Machine-learning estimates for materials that may not exist (not first-principles results).

Cu2CdSnSe2S2 [Fmm2, orthorhombic], substitutional In impurity at the Cd site | ML-HSE06 (remark: further charges may be stable) | transition level above valence band (+1/0) 0.9 eV
ZnO [P6_3mc, hexagonal], substitutional C impurity at the O site | ML-r2SCAN with HSE06 band edges (remark: further charges may be stable) | transition level above valence band (+1/0) 1.4 eV
Ba2AgP [R3m, rhombohedral], H at an interstitial site | ML-HSE06 (remark: further charges may be stable) | transition level above valence band (+1/0) 0.9 eV
AgBi2Se3I [P21/m], Bi on Ag's site | ML-r2SCAN+rVV10 with HSE06 band edges (remark: further charges may be stable) | transition level above valence band (+1/0) 1.2 eV
Ta3N5 [Cmcm], interstitial H | ML-r2SCAN with HSE06 band edges (remark: further charges may be stable) | transition level above valence band (+1/0) 2.3 eV
B1 AlN, substitutional S impurity at the N site | ML-HSE06 (remark: further charges may be stable) | transition level above valence band (+1/0) 5.7 eV
V9BiTe10I4 [P-1, triclinic], Te-on-I antisite | ML-DD-RSH-CAM (remark: further charges may be stable) | transition level above valence band (+1/0) 0.1 eV
CaBeCdO3 [P-1, triclinic], substitutional Al impurity at the Be site | ML-HSE06 (remark: further charges may be stable) | transition level above valence band (+1/0) 3.6 eV
Rb2SrThO4 [P2/m], Rb vacancy | ML-r2SCAN with HSE06 band edges (remark: further charges may be stable) | transition level above valence band (+1/0) 0.5 eV
Ba2SrCo3N9 [C2/m, monoclinic], N self-interstitial | ML-r2SCAN with HSE06 band edges (remark: further charges may be stable) | transition level above valence band (+1/0) 0.7 eV
Ba2SeTe [R-3m, rhombohedral], substitutional I impurity at the Te site | ML-r2SCAN+rVV10 with HSE06 band edges (remark: further charges may be stable) | transition level above valence band (+1/0) 2.4 eV
Cd3ZnO4 [Pmn2_1, orthorhombic], substitutional Te impurity at the O site | ML-HSE06 (remark: further charges may be stable) | transition level above valence band (+1/0) 0.6 eV
Ca2SiO4 [I-42d, tetragonal], substitutional Pm impurity at the Ca site | ML-HSE06 (remark: further charges may be stable; 4f levels left out) | transition level above valence band (+1/0) 5.8 eV
SrZnAsF [P4/nmm, tetragonal], substitutional La impurity at the Sr site | ML-HSE06 (remark: further charges may be stable) | transition level above valence band (+1/0) 1.4 eV
AgVO3 [Cm, monoclinic], substitutional Nb impurity at the vanadium site | ML-HSE06 (remark: further charges may be stable) | transition level above valence band (+1/0) 0.5 eV
NaCl-type RaO, substitutional S impurity at the Ra site | ML-HSE06 (remark: further charges may be stable) | transition level above valence band (+1/0) 0.8 eV
Ca2ZnN2 [Cmc21], Mn on Ca's site | ML-HSE06 (remark: further charges may be stable) | transition level above valence band (+1/0) 0.7 eV
Zr3TiO8 [I-42m, tetragonal], substitutional F impurity at the O site | ML-HSE06 (remark: further charges may be stable) | transition level above valence band (+1/0) 4.2 eV
HfS3 [P21/m], F on S's site | ML-HSE06 (remark: further charges may be stable) | transition level above valence band (+1/0) 1.9 eV
Ag2UO4 [I4/mmm, tetragonal], substitutional C impurity at the O site | ML-HSE06 (remark: further charges may be stable) | transition level above valence band (+1/0) 1.2 eV
Ba3B2Se6 [C2/m, monoclinic], substitutional Be impurity at the B site | ML-r2SCAN+rVV10 with HSE06 band edges (remark: further charges may be stable) | transition level above valence band (+1/0) 0.4 eV
Sr3SnS4 [Pm-3m, cubic], substitutional Eu impurity at the Sr site | ML-HSE06 (remark: further charges may be stable) | transition level above valence band (+1/0) 0.1 eV
BeIn2O4 [Fd-3m, cubic], substitutional Sn impurity at the In site | ML-HSE06 (remark: further charges may be stable) | transition level above valence band (+1/0) 3.5 eV
C16H16CdN6O8 [P-1, triclinic], vacancy on the Cd sublattice | ML-r2SCAN+rVV10 with HSE06 band edges (remark: further charges may be stable) | transition level above valence band (+1/0) 0.9 eV
Mg3B6C8 [C2/c, monoclinic], substitutional N impurity at the C site | ML-DD-RSH-CAM (remark: further charges may be stable) | transition level above valence band (+1/0) 1.7 eV
BaSnO3 [Pm-3m], U on Ba's site | ML-HSE06 (remark: further charges may be stable) | transition level above valence band (+1/0) 2.7 eV
Cu2HgSiTe4 [I-42m, tetragonal], substitutional Sm impurity at the Hg site | ML-r2SCAN+rVV10 with HSE06 band edges (remark: further charges may be stable; 4f levels left out) | transition level above valence band (+1/0) 0.8 eV
C28H20Br2HgN8O2 [P-1, triclinic], vacancy on the O sublattice | ML-DD-RSH-CAM (remark: further charges may be stable) | transition level above valence band (+1/0) 0.8 eV
CsLi2(OH)3 [P2_1/m, monoclinic], substitutional F impurity at the O site | ML-HSE06 (remark: further charges may be stable) | transition level above valence band (+1/0) 4.7 eV
MgCO3 [R-3c, rhombohedral], substitutional Al impurity at the Mg site | ML-HSE06 (remark: further charges may be stable) | transition level above valence band (+1/0) 6.2 eV
BaOF [C2/m], O vacancy | ML-HSE06 (remark: further charges may be stable) | transition level above valence band (+1/0) 0.9 eV
Sr2GaNbO6 [P2_1/c, monoclinic], Nb-on-Ga antisite | ML-HSE06 (remark: further charges may be stable) | transition level above valence band (+1/0) 4.1 eV